crystal; space group; theory; remark; result
YScP2O8; I-4m2; ML-r2SCAN; without LO-TO splitting; top zone-centre optical mode 1094 1/cm
PbGeO3–LaAlO3 heterointerface, coherently strained to (001)-oriented SrTiO3; -; an ML model of a dielectric-dependent hybrid + spin-orbit coupling; this method failed a lab check; VBM of PbGeO3 relative to LaAlO3 0.76 eV
cubic ZrN(100)/TlTe(011) [Immm]; -; ML-r2SCAN+rVV10 with HSE06 band edges; this method failed a lab check; electron injection barrier 0.19 eV
Cu2Y2B3; Cmcm; ML-r2SCAN, quasi-harmonic to first order; -; mean linear thermal expansion coefficient at 300 K from r2SCAN 10.1 10⁻⁶/K